# ML estimates for possibly hypothetical materials

ML-r2SCAN meta-GGA gives hafnium gallium yttrium oxynitride glass (Ga/(Hf+Ga+Y) = 0.26, Y/(Hf+Ga+Y) = 0.12, N/(N+O) = 0.05) (remark: a learned potential made the glass) a static dielectric constant of 17.7.
ML-r2SCAN meta-GGA gives DyCo3CrC (P6/mmm, No. 191) a formation enthalpy of -0.11 eV atom⁻¹.
ML-r2SCAN+rVV10 with HSE06 band edges predicts that an O dopant on a P site in ordered Sr0.5Ca0.5P (P-62m, No. 189) (remark: further charges may be stable) has a (0/+) thermodynamic transition level above the valence band edge of 0.11 eV.
ML-r2SCAN meta-GGA gives a LaPd/amorphous ZrO2 stack (remark: a learned potential made the glass) a work per unit area to separate the interface without relaxation of 3.23 J m-2.
ML-DFT (PBEsol) predicts that ScRuZn (C2/m, No. 12) has a bulk resistivity at room temperature of 39.2 micro-ohm cm.
ML-r2SCAN meta-GGA gives Sr2FeH6 (Fm-3m, No. 225) a static dielectric constant of 9.4.
ML-r2SCAN meta-GGA gives a Zr3Sn/amorphous HfSiO4 stack, with 7 interfacial O atoms per nm² (remark: a learned potential made the glass) a work per unit area to separate the interface without relaxation of 2.03 J m-2.
ML-r2SCAN meta-GGA predicts that a (110) slab of Sm2KTe (Fm-3m, No. 225) has an E_surf of 0.39 J m-2.
ML-HSE06 hybrid DFT gives BaVF7 (P21/m, No. 11) a high-frequency relative permittivity of 2.60.
ML-r2SCAN+rVV10 gives a (110) slab of Na2GeSe3 (Cmc21, No. 36) an ionization energy of 5.41 eV.
ML-r2SCAN meta-GGA predicts that Y15Zr5Ge9Sb3Rh2 (Pmmm, No. 47) has a Drude plasma energy ħΩ_p of 1.80 eV.
ML-r2SCAN meta-GGA gives Cd6RuO8 (Fm-3m, No. 225) an incompressibility of 135 GPa.
ML-HSE06 hybrid DFT gives C8H10ClN3O (P-1, No. 2) a high-frequency relative permittivity of 2.84.
ML-r2SCAN meta-GGA gives Sr2PdAu3 (Pmm2, No. 25) a predicted E_gap of 0.00 eV.
ML-r2SCAN meta-GGA gives AsCo8 (I4/mmm, No. 139) a formation enthalpy of 0.05 eV atom⁻¹.
ML-HSE06 on a learned potential's paths predicts that Au hopping between interstitial positions in BaAuScS3 (Cmcm, No. 63) (ion charge: 1, path: the easiest) has a diffusion energy barrier of 0.42 eV.
ML-r2SCAN+rVV10 with HSE06 band edges gives the SrF2(111)/Cu(001) interface an Ec − EF at the interface of 3.39 eV.
ML-HSE06 hybrid DFT gives In3S4Br (Pnma) a predicted E_gap of 2.29 eV.
ML-r2SCAN+rVV10 with HSE06 band edges predicts that the α-silicon nitride-type Si3N4(10−10)/Cr(110) interface has an Ec − EF at the interface of 3.61 eV.
ML-r2SCAN meta-GGA predicts that BaSr6Sn2 (C2/m, No. 12) has a Drude plasma energy ħΩ_p of 1.48 eV.
ML-r2SCAN meta-GGA predicts that ordered IrIn0.2Al0.8 (P4/mmm, No. 123) has an incompressibility of 237 GPa.
ML-r2SCAN+rVV10 predicts that Zr0.62Si0.28La0.1O1.95 glass (remark: a learned potential made the glass) has a mass density ρm of 4.74 g/cm^3.
ML-r2SCAN+rVV10 gives Pb(111) on KCl(001) (rock salt structure) (remark: this method failed a lab check) a work of interfacial separation per unit area of 0.23 J m-2.
ML-r2SCAN+rVV10 gives a (110) slab of LaCrGa3 (Pm-3m, No. 221) a workfunction of 3.84 eV.